Predictions of a model fitted to DFT

lithium holmium telluride (LiHoTe$_{2}$) (space group R$\bar{3}$m) by ML-r2SCAN+rVV10 → mean κ$_{lat}$ at 300 K with no phonon–isotope scattering (r2SCAN phonon BTE) 1.94 W m⁻¹ K⁻¹